At the ML-RPBE level, the (110) face of BaLa2Sb2 [I4/mmm, #139] shows a H adsorption energy (RPBE) of -0.7 eV.
According to an ML model of the study of adsorption in HSE06+D4 (starting from r2SCAN's structures), the (001) surface of TlTm3V4O16 [P-4m2] has a HSE06+D4 adsorption energy of hydrogen of -1.2 eV.
According to an ML model of the study of adsorption in HSE06 (starting from r2SCAN's structures), the (102) face of Pt2Ag [Pnma, #62] has a DFT-HSE06 adsorption energy of atomic hydrogen of -0.8 eV.
At the ML-RPBE level, the (111) face of Sc4BO2 [Cmcm, #63] shows an O adsorption energy (RPBE) of -3.5 eV.
At the ML-BEEF-vdW, on RPBE's structures level, the (001) face of CsS5 [P2/m, #10] shows an energy of adsorption E_ad of oxygen at the BEEF-vdW level of 1.3 eV.
According to ML-r2SCAN meta-GGA, the (111) face of Ir [Fm-3m, #225] has a *NH3 adsorption energy ΔE from r2SCAN of -1.2 eV.
According to an ML model of the study of adsorption in HSE06 (starting from r2SCAN's structures), the (0001) face of AgAl4 [P-3, #147] has a DFT-HSE06 adsorption energy of atomic oxygen of -0.4 eV.
At the ML-RPBE level, the (100) surface of Ca3Ga6Ge4Ru2Au3 [Pm] shows an energy of adsorption of CH3 (GGA-RPBE) of 0.7 eV.
According to an ML model of the study of adsorption in HSE06 (starting from r2SCAN's structures), the (100) face of HgZnBe2S4 [I-42m, #121] has a DFT-HSE06 adsorption energy of atomic hydrogen of 1.1 eV.
According to ML-RPBE, the (021) face of LiCaLuMgS4 [C2, #5] has an energy of adsorption of CH3 (GGA-RPBE) of 1.7 eV.
According to ML-r2SCAN meta-GGA, the (211) face of Al7Cu12TeAu12 [Pm-3m, #221] has an E_ads(O) from r2SCAN of -0.7 eV.
At the ML-RPBE level, the (110) face of ZnSiSb2 [I-42d, #122] shows an energy of adsorption of HCOO (GGA-RPBE) of -1.2 eV.
At the ML model of the study of adsorption in HSE06+D4 (starting from r2SCAN's structures) level, the (101) face of CaRu3Al2 [Pnma, #62] shows a HSE06+D4 adsorption energy of nitrogen of -1.4 eV.
At the ML model of the study of adsorption in HSE06+D4 (starting from r2SCAN's structures) level, the (02-21) face of Hg2BeZn3P4 [P-3m1, #164] shows a ΔE_ads(CO) at the HSE06-D4 level of -0.5 eV.
According to ML-r2SCAN meta-GGA, the (010) surface of TiNbPt2 [P21/c] has a *CO adsorption energy ΔE from r2SCAN of -2.1 eV.
At the ML-RPBE level, the (10-10) face of Ni2InGaO5 [P63/mmc, #194] shows a H adsorption energy (RPBE) of -0.2 eV.
At the ML-r2SCAN meta-GGA level, the (01-12) face of LiCu3S3 [R3m, #160] shows an E_ads(H) from r2SCAN of -0.4 eV.
At the ML-BEEF-vdW, on RPBE's structures level, the (20-1) surface of Ta2Pd3Pt4 [C2/m] shows an energy of adsorption E_ad of oxygen at the BEEF-vdW level of -0.8 eV.
According to an ML model of the study of adsorption in HSE06+D4 (starting from r2SCAN's structures), the (11-21) face of Ta3BC [P6/mmm, #191] has a HSE06+D4 adsorption energy of oxygen of -3.0 eV.
At the ML-RPBE level, the (110) face of OsSb2 [I4/mcm, #140] shows a N adsorption energy (RPBE) of 0.5 eV.
According to an ML model of the study of adsorption in HSE06+D4 (starting from r2SCAN's structures), the (211) face of CrAu14Sb [Amm2, #38] has a ΔE_ads(CO) at the HSE06-D4 level of -0.9 eV.
According to an ML model of the study of adsorption in HSE06+D4 (starting from r2SCAN's structures), the (0001) face of Sr2BeZn3P4 [P-3m1, #164] has a ΔE_ads(NH3) at the HSE06-D4 level of -1.2 eV.
According to ML-r2SCAN meta-GGA, the (10-1) face of Zr2NiHg [P21/m, #11] has an E_ads(H) from r2SCAN of -0.9 eV.
According to ML-RPBE, the (105) face of HfNi2B2 [I4/mmm, #139] has a N adsorption energy (RPBE) of -1.5 eV.
According to an ML model of the study of adsorption in HSE06+D4 (starting from r2SCAN's structures), the (0001) face of Ce2ThN6C3 [R-3m, #166] has a HSE06+D4 adsorption energy of oxygen of 0.6 eV.
According to ML-RPBE, the (201) surface of La4TlZnAg2Te5 [C2/m] has a H adsorption energy (RPBE) of -0.2 eV.
At the ML-RPBE level, the (001) surface of Nb2CoAs [P21/m] shows an energy of adsorption of OOH (GGA-RPBE) of 2.1 eV.
According to an ML model of the study of adsorption in HSE06 (starting from r2SCAN's structures), the (001) face of Ti2SbMo2 [I4/mmm, #139] has a HCOO adsorption energy (HSE06) of -2.2 eV.
At the ML-RPBE level, the (11-20) surface of TiRuAs [P-62m] shows a H adsorption energy (RPBE) of -0.8 eV.
According to ML-RPBE, the (100) face of MgNi3N [Pm-3m, #221] has a C adsorption energy (RPBE) of 1.8 eV.
According to ML-r2SCAN meta-GGA, the (101) face of YFe5Si2 [Immm, #71] has an E_ads(F) from r2SCAN of -2.3 eV.
At the ML model of the study of adsorption in HSE06+D4 (starting from r2SCAN's structures) level, the (10-11) surface of CuZn2O3 [P31m] shows a HSE06+D4 adsorption energy of fluorine of 0.7 eV.